{"compound": "barium rhenium osmium silicide (BaRe2Os2Si4)", "space_group": "#12", "method": "ML-DFT (r2SCAN)", "modulus of rigidity [GPa]": 81}
{"compound": "ScTaIn2Ga2Ru2", "space_group": "Pc", "method": "ML-DFT (r2SCAN)", "modulus of rigidity [GPa]": 50}